Estimates, from a fitted model

Columns: ML-estimated fundamental gap [eV]; ML-estimated formation enthalpy per atom [eV/atom]; ML-estimated Young's modulus [GPa]; ML-estimated Debye temperature [kelvins]
SrHo₂S₄ = 3.0 -2.41 90 285
orthorhombic Rb₂P₃S₀.₀₃Se₅.₉₇ (Pca2₁) = 2.1 -0.58 19 145
Ba5NaNb4O15 = 3.8 -3.16 170 414
GeRb₂Te₃ = 1.2 -0.75 16 125
Bi₄SrSe₇ = 0.53 -0.61 51 177
Ag₂CuO₂ = 1.0 -0.41 47 196
Ir0.603Ti0.067Se2 = 0.9 -0.42 100 239
Co₃As₄H₂₀C₄N₂O₁₂ = 3.4 -0.70 33 317